Estimated by a model fitted to DFT

ML-HSE06 gives the nearest-neighbour pair of substitutional Y on the Hf site and a single Re atom replacing Hf in monoclinic HfO2 (remark: shallow levels aren't counted) an energy of the +1/0 transition below the conduction band bottom of 2.9 eV.
ML-HSE06 predicts that Pt at a site normally held by Si next to an interstitial H atom in 3C-SiC in F-43m has a binding energy (positive if they attract) (Pt_Si(-2) + H_i(+1) → Pt_Si–H_i(-1)) of 2.35 eV.